Machine-learning estimates, not calculations

germanium, Cr at an interstitial site next to a single Be atom replacing Ge
functional: ML-estimated HSE06
association energy for Be_Ge(-2) + Cr_i(+2) → Be_Ge–Cr_i(0): 1.46 eV

quartz-type GeO2, Se interstitial in charge state -2
functional: estimated r2SCAN
migration enthalpy: 0.77 eV

bixbyite In2O3, S on O's site next to Si on O's site
functional: estimated HSE06
remark: shallow levels aren't counted
+8/+6 charge-state transition energy above the VBM: 0.51 eV

HfSiO4 in I41/amd, Sn_Si-V_Si pair
functional: estimated HSE06
Fermi-level-dependent binding energy at the valence band's top: 0.49 eV

diamond cubic Si, complex of an Al_Si substitution and gallium replacing a silicon atom
functional: estimated HSE06
binding energy with pair and constituents neutral: 0.6 eV

zinc-blende AlAs in F-43m, complex of the F interstitial and substitutional Mg on the Al site at nearest-neighbour separation
functional: ML-estimated HSE06
binding energy for E_F pinned at the conduction band's bottom: -0.13 eV

zinc-blende ZnSe in F-43m, Al on Zn's site next to C on Se's site
functional: estimated HSE06
remark: shallow levels aren't counted
ε(0/-1) referenced to the valence band edge: 0.58 eV

monoclinic HfO2, interstitial Cu next to interstitial O
functional: ML-predicted HSE06
neutral binding energy: 3.91 eV